Machine-learning estimates, not calculations

According to estimated r2SCAN+rVV10, Fd-3m Bi2Ir2O7(100) on a Fm-3m KF(100) substrate (remark: this method failed a lab check: work of separation) has an ideal work of separation of 0.3 J m-2.